Approximate values: calculated results with some random noise added.

Approximate PBE0 binding energy (positive if they attract) (Mg_Zr(+1) + Y_Zr(0) → Mg_Zr–Y_Zr(+1)) for a Mg–Y defect pair (Mg_Zr–Y_Zr) in monoclinic ZrO2 (remark: the host may rearrange around Mg_Zr–Y_Zr(+1); the host may rearrange around Mg_Zr(+1)): about 1.4 eV.
Approximate HSE puts the binding energy (positive if they attract) (between neutral defects) for a P–H defect pair (P_Si–H_i) in zircon-type ZrSiO4 at 3.19 eV.
Modelling a Cl–vacancy defect pair (Cl_S–V_S) in 2H-MoS2 (remark: Cl_S–v_S(+1) has its parts in two layers) with approximate HSE, one finds that the binding energy (positive if they attract) (Cl_S(+1) + v_S(0) → Cl_S–v_S(+1)) is -0.12 eV.
The binding energy (positive if they attract) (between neutral defects) obtained with approximate HSE for an Al–H defect pair (Al_Ge–H_i) in argutite (GeO2) is 4.4 eV.
For reference, the approximate r²SCAN segregation energy (from the interior of In0.5Al0.5P) for nitrogen substituted for phosphorus at the interface of In0.5Al0.5P grown on In0.5Ga0.5P(001) (0.78×10¹⁴ per cm²) is about 0.0 eV.
The approximate r²SCAN prediction for the top of the highest hop in which the guest moves of Au-vacancy-assisted migration of Au-site Mg in Au is 0.85 eV.
